Properties predicted by machine learning for possibly hypothetical materials:

Task: estimate the ML-r2SCAN+rVV10 result for a film of Re(0001) on ZrN(001) (remark: this method failed a lab check).
Answer: interface separation energy 3.2 J/m²